Neural-network predictions for possibly hypothetical materials (not calculations).

We ran ML-r2SCAN+rVV10 on VGeRu3W2O13 (P-6m2, No. 187) and found that its intensity reflection coefficient at 633 nm is 27.4 %.

We ran ML-r2SCAN+rVV10 on Dy6As5S (C2/m, No. 12) and found that its intensity reflection coefficient at 633 nm is 35.0 %.

When Mo2Ni6Ir (Fmmm, No. 69) is calculated with ML-DFT-r2SCAN, the intensity reflection coefficient at 633 nm is 66.6 %.

We ran ML-DFT-r2SCAN on Rh5CuGe4 (Imm2) and found that its intensity reflection coefficient at 633 nm is 52.0 %.

We ran ML-DFT-r2SCAN on ZnZr8 (I4/mmm, No. 139) and found that its intensity reflection coefficient at 633 nm is 62.0 %.

When CsCoAs (P213, No. 198) is calculated with ML-DFT-r2SCAN, the intensity reflection coefficient at 633 nm is 38.3 %.

We ran ML-DFT-r2SCAN on SrPt4In (F-43m, No. 216) and found that its intensity reflection coefficient at 633 nm is 58.8 %.

When Zr4BiAsSb2 (P-6m2, No. 187) is calculated with ML-DFT-r2SCAN, the intensity reflection coefficient at 633 nm is 47.0 %.